Surrogate-model predictions

monoclinic O₂Zr in P2₁/c, complex of silicon incorporated on the zirconium sublattice and the vanadium interstitial by ML-HSE06 -> binding energy E_b (neutral pair from neutral constituents, > 0 is attractive) 1.18 eV